Output of a DFT surrogate for known or invented materials (not first-principles results):

| crystal | symmetry | system | method | remark | transition level above valence band (+1/0) [eV] |
|---|---|---|---|---|---|
| MgBa2Te3 | #69 | antisite Te on the Ba sublattice (Te_Ba) | ML-HSE06 hybrid DFT | further charges may be stable | 0.46 |
| Ho2O2(SeO4) | Ccce | interstitial O | ML-r²SCAN with HSE06 band edges | further charges may be stable; 4f levels left out | 1.19 |
| Sc4N2S3 | #12 | antisite N on the S sublattice (N_S) | ML-DD-RSH-CAM | further charges may be stable | 0.54 |
| Rb2PtC4O4 | #74 | Cl dopant on an O site (Cl_O) | ML-HSE06 hybrid DFT | further charges may be stable | 1.33 |
| Al2ZrO5 | Cmcm | Ti on Al's site | ML-r²SCAN with HSE06 band edges | further charges may be stable | 4.06 |
| Bi4Cu3Zr3 | #220 | interstitial Cu (Cu_i) | ML-HSE06 hybrid DFT | further charges may be stable | 0.65 |
| Ca3GaN3 | P63/m | interstitial N | ML-HSE06 hybrid DFT | further charges may be stable | 1.27 |
| BeS | #225 | vacancy on the S sublattice (V_S) | ML-DD-RSH-CAM | further charges may be stable | 2.42 |
| inverse spinel Al2NiO4 | #74 | vacancy on the O sublattice (V_O) | ML-r²SCAN with HSE06 band edges | further charges may be stable | 2.54 |
| ordered BaSe0.8S0.2 | #71 | Mn dopant on a Ba site (Mn_Ba) | ML-r²SCAN+rVV10 with HSE06 band edges | further charges may be stable | 0.52 |
| Te | P3121 | interstitial Li | ML-r²SCAN+rVV10 with HSE06 band edges | further charges may be stable | 0.64 |
| Al2Ga2GeO8 | #12 | antisite Al on the Ga sublattice (Al_Ga) | ML-r²SCAN with HSE06 band edges | further charges may be stable | 0.86 |
| Ga7AlP8 | F-43m | interstitial P | ML-HSE06 hybrid DFT | further charges may be stable | 0.94 |
| C9H7NO4Zn | #15 | Pt dopant on an O site (Pt_O) | ML-DD-RSH-CAM | further charges may be stable | 2.39 |
| TaCsS3 | #36 | vacancy on the S sublattice (V_S) | ML-HSE06 hybrid DFT | further charges may be stable | 1.53 |
| β-MoZnO4 | - | vacancy on the O sublattice (V_O) | ML-DD-RSH-CAM | further charges may be stable | 4.04 |
| AgSbS2 | I-42d | interstitial S | ML-DD-RSH-CAM | further charges may be stable | 0.47 |
| Bi2Cs3Br9 | #164 | Te dopant on a Bi site (Te_Bi) | ML-HSE06 hybrid DFT | further charges may be stable | 1.71 |
| ordered GaAs0.875Sb0.125 | #216 | vacancy on the Sb sublattice (V_Sb) | ML-HSE06 hybrid DFT | further charges may be stable | 0.63 |
| SnCa3O | #221 | N dopant on a Sn site (N_Sn) | ML-r²SCAN with HSE06 band edges | further charges may be stable | 0.21 |
| ZrO2 | Pbca | Nb on Zr's site | ML-r²SCAN with HSE06 band edges | further charges may be stable | 3.86 |
| MgCd2Se3 | #44 | Al dopant on a Mg site (Al_Mg) | ML-HSE06 hybrid DFT | further charges may be stable | 2.15 |
| RuAu2O5 | #12 | interstitial Au (Au_i) | ML-HSE06 hybrid DFT | further charges may be stable | 1.10 |
| BiInO3 | #194 | Cl dopant on an O site (Cl_O) | ML-HSE06 hybrid DFT | further charges may be stable | 2.90 |